# Predictions of a model fitted to DFT

Q: What does ML-r2SCAN meta-GGA give for intermetallic HfCoPtZn (#216)?
A: The bulk modulus is 176 GPa.

Task: estimate the ML-r2SCAN+rVV10 result for a CoAl (110) coating on Pd2Si (11−21) (Fe2P type) (remark: this method failed a lab check).
Answer: work of separation 3.32 J/m²

Task: estimate the ML-HSE06 hybrid DFT result for TlSc2S4 (P-1).
Answer: predicted band gap 1.90 eV

Task: estimate the ML-r2SCAN meta-GGA result for an intermetallic Y2Zr3Sn4(001) slab (#14).
Answer: work function 3.56 eV

Q: What does ML-HSE06 hybrid DFT give for WPb2HgMg3O9 (#2) (remark: without LO-TO splitting)?
A: The highest zone-center phonon is 841 cm⁻¹.

Task: estimate the ML-r2SCAN+rVV10 result for a neutral vacant tellurium site in CdMn2FeTe4 (cadmium manganese iron telluride) (#121) (μ_Te at the Te-rich limit).
Answer: formation energy 3.26 eV

Task: estimate the ML-r2SCAN meta-GGA result for the Pd3Ti/a-HfSiO4 interface, with 4.5 interfacial O atoms per nm² (remark: a learned potential made the glass).
Answer: unrelaxed work of separation 2.19 J/m²

Task: estimate the ML-r2SCAN meta-GGA result for the crystalline Hf3InC4/a-SiO2 interface (remark: a learned potential made the glass; this method failed a lab check).
Answer: effective work function 3.85 eV

Q: What does ML-HSE06 + spin-orbit coupling give for the InN/Cd0.625Mg0.375S0.5Se0.5 interface, (001) orientation, at the in-plane lattice constant of InAs0.6875P0.3125 (remark: this method failed a lab check)?
A: The hole barrier from the first layer into the second is 0.91 eV.

Task: estimate the ML-r2SCAN+rVV10 result for a Be (0001) coating on Ca-ended CaSnO3 (010) (orthorhombic perovskite type) (remark: this method failed a lab check).
Answer: work of separation 1.12 J/m²

Task: estimate the ML-r2SCAN meta-GGA result for Li2LaTa8N12 (lithium lanthanum tantalum nitride) (#146).
Answer: plasma frequency 2.70 eV

Task: estimate the ML-r2SCAN meta-GGA result for HfSi on In2AsP(001).
Answer: interface energy 0.62 J/m²

Q: What does ML-r2SCAN+rVV10 give for the (001) surface plane of In3BiSe6 (indium bismuth selenide) (#11) (from the bulk band edges)?
A: The ionization energy is 5.78 eV.

Task: estimate the ML-r2SCAN meta-GGA result for a Lu3Si5 contact on GaN (0001).
Answer: interface energy -0.12 J/m²

Q: What does ML-r2SCAN+rVV10 with HSE06 band edges give for a Td-MoTe2 contact to BiOBr monolayer (remark: this method failed a lab check)?
A: The electron barrier is -0.11 eV.

Task: estimate the ML-r2SCAN+U result for the (100) surface plane of ZnMo2O4 (zinc molybdenum oxide) (#227).
Answer: surface energy 1.66 J/m²

Q: What does ML-r2SCAN with hybrid band edges give for a-P0.8Tm0.2O2.3 deposited on GaN (remark: a learned potential made the glass; this method failed a lab check; 4f levels left out)?
A: The electron barrier is 4.60 eV.

Task: estimate the ML-r2SCAN with HSE06's shift result for amorphous indium-arsenic-selenium (32 at.% In, 28 at.% As and 40 at.% Se) (remark: a learned potential made the glass; this method failed a lab check).
Answer: predicted Tauc gap 0.93 eV

Q: What does ML-r2SCAN+rVV10 with HSE06 band edges give for an Al (111) coating on MgCO3 (10−14) (calcite type)?
A: The electron barrier is 2.08 eV.

Task: estimate the ML-HSE06 + spin-orbit coupling result for the Al0.0625Ga0.9375As0.1875Sb0.8125/Ga0.75Al0.25Sb interface, (001) orientation, at the in-plane lattice constant of GaAs (remark: this method failed a lab check).
Answer: electron barrier from the first layer into the second -0.08 eV

Q: What does ML-r2SCAN meta-GGA give for a MgIr2 contact on CdTe (001)?
A: The interface energy is 0.68 J/m².

Q: What does ML-r2SCAN+U give for NiMo2O6 (P-3m1)?
A: The formation energy is -1.74 eV per atom.

Q: What does ML-r2SCAN+rVV10 with HSE06 band edges give for a MoC (10-10)/Ba2NF (10-14) stack (remark: this method failed a lab check)?
A: The electron barrier is 1.09 eV.

Q: What does ML-r2SCAN+rVV10 give for amorphous Si30B43H11N16 at 1.911 g/cm³ (remark: a learned potential made the glass)?
A: The formation energy is -0.07 eV/atom.

Task: estimate the ML-r2SCAN with HSE06 band edges result for a bromine substitutional on tellurium in osmium ditelluride (OsTe2) (#58) (remark: further charges may be stable).
Answer: transition level above valence band (+1/0) 0.63 eV

Q: What does ML-r2SCAN meta-GGA give for Cu2AmTeSe2 (P4mm)?
A: The plasma frequency is 2.46 eV.

Task: estimate the ML-r2SCAN meta-GGA result for intermetallic TiMo (#11).
Answer: bulk modulus 175 GPa

Q: What does ML-r2SCAN+rVV10 give for Na2ZrTiTe7Pb2 (#2)?
A: The formation energy is -0.81 eV per atom.

Task: estimate the ML-r2SCAN0 result for Ni8Ge7IrF48 (#125).
Answer: formation energy -2.52 eV per atom

Q: What does ML-r2SCAN+rVV10 give for amorphous Hf93Al7 oxynitride with 28% N (remark: a learned potential made the glass)?
A: The formation energy is -3.10 eV/atom.

Task: estimate the ML-r2SCAN+U result for ScMoF6 (scandium molybdenum fluoride) (#194).
Answer: predicted band gap 4.09 eV

Q: What does ML-r2SCAN meta-GGA give for Dy5Ca5P8S2 (#87)?
A: The plasma energy in r2SCAN is 2.25 eV.